Estimated by a model fitted to DFT

Li (110)/Si (110) was studied in surrogate r2SCAN+rVV10 (remark: this method failed a lab check: work of separation), where its separation work equals 2.48 J/m². Pnma MoO3(100) on F-43m NbRuSb(110) was studied in surrogate r2SCAN+rVV10, where its separation work equals 2.05 J/m². Cr (111)/TiN (100) was studied in surrogate r2SCAN+rVV10, where its separation work equals 2.71 J/m². Within surrogate r2SCAN+rVV10, Sb (01-15)/Re (0001) is found to have a separation work of 2.21 J/m². Within surrogate r2SCAN+rVV10, P6/mmm MgB2(10-10) on Pm-3m PdCu3(110) is found to have a separation work of 3.9 J/m². Sc2O2S (0001)/Xe (100) was studied in surrogate r2SCAN+rVV10, where its separation work equals 0.17 J/m². Within surrogate r2SCAN+rVV10, PtAl (100)/TiN (100) is found to have a separation work of 1.68 J/m². Within surrogate r2SCAN+rVV10, Al (100)/BeO (11-20) (remark: this method failed a lab check: work of separation) is found to have a separation work of 0.52 J/m².